Within ML-r2SCAN, a (001)-oriented ScPS surface (space group Pnma) (from the bulk band edges) is found to have a valence band maximum below the vacuum level of 5.70 eV.